A fitted model's guesses for real and hypothetical materials (not first-principles results).

I4/mmm In(101) on Pm-3m RbZnF3(100) by ML-r²SCAN+rVV10 (remark: this method failed a lab check) -> work of separation 0.55 J/m²
BaCo2Si2 in I4/mmm by ML-PBEsol -> shear modulus 51 GPa